ML-r2SCAN+rVV10 predicts that a neutral V_Se center in LuLiSe₂ (P2₁2₁2₁) (selenium-rich environment) has a formation energy of 4.77 eV.

ML-r2SCAN+rVV10 gives a neutral In vacancy in InSnTe2 (R-3m) (In-rich) a formation energy of 0.27 eV.